Neural-network predictions.

At the ML model of a dielectric-dependent hybrid + spin-orbit coupling level, KTaO3/SrHfO3 on NdScO3(001) (remark: this method failed a lab check) shows a valence band offset of KTaO3 with respect to SrHfO3 of 0.31 eV.
At the ML-RPBE level, the (310) Ni3Ge4 surface (space group C2/m, No. 12) shows an energy of adsorption of CH3 (GGA-RPBE) of 0.82 eV.
According to ML-r2SCAN+rVV10 with HSE06 band edges, tetragonal ZnF2(100) covered by cubic LaRu2(111), lattice match 2 (remark: this method failed a lab check) has an n-type Schottky barrier of 0.57 eV.
At the ML-r2SCAN+rVV10 level, a-Ta0.88Y0.12O2.38 (remark: a learned potential made the glass) shows a mass density of 7.37 g cm⁻³.
At the ML-r2SCAN+rVV10 level, amorphous hafnium aluminum oxynitride (Al/(Hf+Al) = 0.44, N/(N+O) = 0.16) (remark: a learned potential made the glass) shows an elastic modulus of 161 GPa.
According to ML-r2SCAN+rVV10, LiScS2 (space group R-3m, No. 166) has a bulk modulus B0 of 59 GPa.
According to ML-r2SCAN with HSE06 band edges, Cu in an interstitial position in Sr2MnZrO6 (space group Fm-3m, No. 225) (in the growth that favours it most) (remark: further charges may be stable) has a defect formation energy E^f for a mid-gap Fermi level of 3.16 eV.
At the ML-r²SCAN level, the (0001) Cr6Fe17As20 surface (space group P6/mmm, No. 191) shows a surface formation energy of 0.89 J/m^2.
At the ML-HSE06 with spin-orbit coupling level, Ba4Bi2S7 (space group R-3m, No. 166) shows a predicted band gap of 1.16 eV.
According to ML-r2SCAN+rVV10, CsAgTiSe2S (space group P21/m, No. 11) has a predicted band gap of 0.44 eV.
According to ML-r2SCAN+U, BaTiCu2TeO8 (space group Immm, No. 71) has a G of 77 GPa.
At the ML-r²SCAN level, Zr2VIr3 (space group P63/mmc, No. 194) shows an intraband plasma frequency of 3.10 eV.
According to ML-r2SCAN on a learned potential's paths, Al migration by the vacancy mechanism in W3Al8 (space group C2/m) (path: the easiest) has an Em of 0.69 eV.
At the ML model of a dielectric-dependent hybrid + spin-orbit coupling level, the β-Al1.25In0.5Ga0.25O3/β-Al1.5In0.25Ga0.25O3 interface grown on β-AlGaO3(010) (remark: this method failed a lab check) shows a conduction band offset of β-Al1.5In0.25Ga0.25O3 with respect to β-Al1.25In0.5Ga0.25O3 of 0.67 eV.
At the ML-r2SCAN+rVV10 level, Si2CO2 (space group P-3m1, No. 164) shows a bulk modulus B0 of 102 GPa.
According to ML-r2SCAN+rVV10 with HSE06 band edges, Al on Sn's site in Zn2Sn2As3P (space group C2) (in the growth that favours it most) (remark: further charges may be stable) has a defect formation energy E^f for a mid-gap Fermi level of 0.17 eV.
According to ML-r²SCAN, the tin–lanthanum anti-site defect pair in LaFeSn3 (space group I4mm, No. 107) (charge: 0) has a formation energy of a close antisite pair of 2.19 eV.
According to ML-DD-RSH-CAM, a S-on-Pd antisite in Ta2Pd3S8 (space group Pbam, No. 55) (remark: further charges may be stable) has a trap level Et − Ev (0/+1) of 0.51 eV.
At the ML-r²SCAN level, Sr3V2In3I3O22 (space group Cmcm) shows a mh* of 9.4 mₑ.
According to ML-r2SCAN+rVV10 with HSE06 band edges, the Ag(110)–ML ZrSe3 interface (remark: this method failed a lab check) has an n-type Schottky barrier of 0.32 eV.
At the ML-r2SCAN+rVV10 level, F-43m HoNiSb(110) on P21/m Pt6Si5(001) (remark: this method failed a lab check) shows a work of separation W_sep of 2.75 J/m^2.
According to ML-HSE, amorphous Y55Si30Sr10Ti5 oxynitride with 16% N (remark: a learned potential made the glass) has a predicted band gap (tail states included) of 4.08 eV.
At the ML-r2SCAN+rVV10 level, the (11-20) SrHfS3 surface (space group R3c, No. 161) shows a VBM depth below vacuum of 6.35 eV.
According to ML-r2SCAN+rVV10 with HSE06 band edges, RuAl(110) on top of SiO2(111) (α-cristobalite structure) has an n-type Schottky barrier of 4.49 eV.